Task: estimate the ML-r2SCAN meta-GGA result for Y4Tm4Ga3B3 [#82].
Answer: colour CIELAB (L*) 76.2